Machine-learning estimates, not calculations

cubic lanthanum zirconate (110)/monoclinic hafnium triselenide (001) stack
functional: ML-predicted r2SCAN+rVV10
work of separation: 0.3 J/m²

Fm-3m CaO(100) on P42/mnm ZnF2(100)
functional: ML-predicted r2SCAN+rVV10
work of separation: 0.6 J/m²

Im-3m Nb(111) on Fm-3m TiN(100)
functional: ML-predicted r2SCAN+rVV10
work of separation: 2.5 J/m²

monoclinic gallium(III) selenide (010)/rhombohedral NaInS2(10-14) stack
functional: ML-predicted r2SCAN+rVV10
work of separation: 0.5 J/m²

cubic hafnium nitride (100)/trigonal hafnium diselenide (0001) stack
functional: ML-predicted r2SCAN+rVV10
remark: this method failed a lab check: work of separation
work of separation: 1.5 J/m²

cubic yttrium hexaboride (110)/orthorhombic magnesium heptaboride (010) stack
functional: ML-predicted r2SCAN+rVV10
remark: this method failed a lab check: work of separation
work of separation: 3 J/m²

I4/mcm Mo5Si3(100) on P4/nmm LiOH(001)
functional: ML-predicted r2SCAN+rVV10
remark: this method failed a lab check: work of separation
work of separation: 0.8 J/m²

orthorhombic chromium monoboride (111)/cubic MgAg(100) stack
functional: ML-predicted r2SCAN+rVV10
work of separation: 2.6 J/m²

P4/mmm TiAl(101) on P3121 IrGe4(10-10)
functional: ML-predicted r2SCAN+rVV10
work of separation: 2.9 J/m²

P6/mmm TiB2(0001) on Pnma PtSi(101)
functional: ML-predicted r2SCAN+rVV10
work of separation: 4.7 J/m²

tetragonal tantalum arsenide (001)/tetragonal scandium vanadate (101) stack
functional: ML-predicted r2SCAN+rVV10
remark: this method failed a lab check: work of separation
work of separation: 2.2 J/m²

osmium(0001)/iridium oxide (101) interface
functional: ML-predicted r2SCAN+rVV10
remark: this method has passed no lab check, and failed one on pairs that react
work of separation: 3.4 J/m²